Machine-learning estimates, not calculations

## hexagonal Ti3Se4(10-10) on top of trigonal CaSb2O6(10-11)
ML-r²SCAN+rVV10 results
remark: this method failed a lab check: work of separation
W_sep: 2.25 J m-2

## Cr(110) in contact with MgF2(100)
ML-r²SCAN+rVV10 results
remark: this method failed a lab check: a work of adhesion's change between two substrates
W_sep: 0.59 J m-2